Neural-network predictions for materials that may not exist:

| Formula | Functional | Remark | Result |
|---|---|---|---|
| crystalline MoAlN2/ZrO2 interface | ML-DFT (r2SCAN) | a learned potential made the glass; this method failed a lab check | effective work function (EWF) 3.65 eV |
| ML WS2 on a PdBi2 electrode | ML-r2SCAN+rVV10 | - | work per unit area to rigidly separate the interface 0.34 J/m^2 |